Within ML-r2SCAN+rVV10, magnesium platinum oxide (MgPtO3) in Cmcm is found to have a conduction-band effective mass of 1.25 m_0.
thorium calcium chloride (ThCaCl6) in P-31c was studied in ML-r2SCAN+rVV10, where its conduction-band effective mass equals 25.5 m_0.